Properties predicted by machine learning for materials that may not exist.

ML-r2SCAN+rVV10 run on P [Cmce], dilute Sc solute finished: enthalpy of solution from the pure element = -1.4 eV